Task: estimate the ML-r²SCAN with HSE06 band edges result for V on Zr's site in K2ZrSi3O9 [P63/m] (in the growth that favours it most) (remark: further charges may be stable).
Answer: E_form (EF at midgap) 0.36 eV

Task: estimate the ML-r²SCAN with HSE06 band edges result for a vacancy on the Sn sublattice in tetragonal SrSn2P2 [P4_2mc] (at the allowed chemical potentials that minimize its formation energy) (remark: further charges may be stable).
Answer: E_form (EF at midgap) 1.32 eV

Q: What does ML-r²SCAN with HSE06 band edges give for a Ho-on-Sc substitution in monoclinic scandium sesquioxide [C2/m] (at the allowed chemical potentials that minimize its formation energy) (remark: further charges may be stable)?
A: The E_form (EF at midgap) is 0.41 eV.

Q: What does ML-r²SCAN+rVV10 with HSE06 band edges give for antisite Sb on the La sublattice in orthorhombic La3SbSe6 [Cmc2_1] (at the allowed chemical potentials that minimize its formation energy) (remark: further charges may be stable)?
A: The E_form (EF at midgap) is 0.31 eV.

Q: What does ML-r²SCAN with HSE06 band edges give for a vacancy on the Sb sublattice in orthorhombic Mg2CdSb2 [Ibca] (at the allowed chemical potentials that minimize its formation energy) (remark: further charges may be stable)?
A: The E_form (EF at midgap) is 1.82 eV.

Q: What does an ML model of the study of a defect (r²SCAN, against HSE06's band edges, with one trapped carrier's self-interaction removed) give for Zr on Y's site in YOF [P4/nmm] (remark: further charges may be stable)?
A: The defect formation enthalpy at mid-gap EF under the growth conditions most favourable to the defect is -0.43 eV.

Q: What does ML-r²SCAN with HSE06 band edges give for the Ca self-interstitial in rhombohedral calcium metagermanate [R-3] (at the allowed chemical potentials that minimize its formation energy) (remark: further charges may be stable)?
A: The E_form (EF at midgap) is 3.35 eV.

Q: What does ML-r²SCAN+rVV10 with HSE06 band edges give for a vacancy on the S sublattice in monoclinic Ge2As2S6 [Pc] (at the allowed chemical potentials that minimize its formation energy) (remark: further charges may be stable)?
A: The E_form (EF at midgap) is 0.91 eV.